A fitted model's guesses for real and hypothetical materials (not simulated directly)

CaY4Se5 [I4/m, #87] was studied in ML-r2SCAN+rVV10, where its imaginary dielectric function ε2 (interband only) at 5 eV equals 6.22.

TiNiRuCr [Pmmm, #47] was studied in ML-r2SCAN meta-GGA, where its imaginary dielectric function ε2 (interband only) at 5 eV equals 9.9.

Co2Ni2Rh [C2/m, #12] was studied in ML-r2SCAN meta-GGA, where its imaginary dielectric function ε2 (interband only) at 5 eV equals 4.97.

Zr2Nb2Co2NiGe8 [Cmmm, #65] was studied in ML-r2SCAN meta-GGA, where its imaginary dielectric function ε2 (interband only) at 5 eV equals 14.1.

Mg7Sc2Ga3Ag27Pt3 [Cm] was studied in ML-r2SCAN meta-GGA, where its imaginary dielectric function ε2 (interband only) at 5 eV equals 4.14.

Within ML-r2SCAN meta-GGA, YCr2Si2S [P4/mmm, #123] is found to have an imaginary dielectric function ε2 (interband only) at 5 eV of 9.9.

Within ML-r2SCAN meta-GGA, Sc4HfP5 [I4/mmm] is found to have an imaginary dielectric function ε2 (interband only) at 5 eV of 9.3.

Within ML-r2SCAN meta-GGA, La2AgSn [Im-3m, #229] is found to have an imaginary dielectric function ε2 (interband only) at 5 eV of 7.04.

Zn7Ag3 [C2/m, #12] was studied in ML-r2SCAN meta-GGA, where its imaginary dielectric function ε2 (interband only) at 5 eV equals 2.29.

YZr4Zn5 [P4/mmm, #123] was studied in ML-r2SCAN meta-GGA, where its imaginary dielectric function ε2 (interband only) at 5 eV equals 6.27.

Cu8AgRhW6 [Pmmm] was studied in ML-r2SCAN meta-GGA, where its imaginary dielectric function ε2 (interband only) at 5 eV equals 10.0.

Within ML-r2SCAN meta-GGA, ThSc2Re2Ni2O [R-3m, #166] is found to have an imaginary dielectric function ε2 (interband only) at 5 eV of 9.3.